Estimated by a model fitted to DFT

Q: What does ML-predicted r2SCAN+rVV10 give for KZnF₃(110) deposited on PbI₂(0001) [4H polytype]?
A: The ideal work of separation is 0.2 J/m^2.

Q: What does ML-predicted r2SCAN+rVV10 give for Mo₃B₂(110) deposited on Y₅Si₃(10-10)?
A: The ideal work of separation is 4.3 J/m^2.

Task: estimate the ML-predicted r2SCAN+rVV10 result for ZrSe₂(0001) deposited on ZnCN₂(110).
Answer: ideal work of separation 0.3 J/m^2

Task: estimate the ML-predicted r2SCAN+rVV10 result for Cu₂ZnGeS₄(110) deposited on CuInS₂(110).
Answer: ideal work of separation 0.8 J/m^2

Q: What does ML-predicted r2SCAN+rVV10 give for RuO₂(110) deposited on GaSb(100) (remark: this method failed a lab check: work of separation)?
A: The ideal work of separation is 1.7 J/m^2.

Task: estimate the ML-predicted r2SCAN+rVV10 result for Ni₃Si(110) deposited on FePd(001).
Answer: ideal work of separation 4.8 J/m^2

Task: estimate the ML-predicted r2SCAN+rVV10 result for P63/mcm Hf5Al3N(10-10) on Pnnm NiSb2(110).
Answer: ideal work of separation 2.9 J/m^2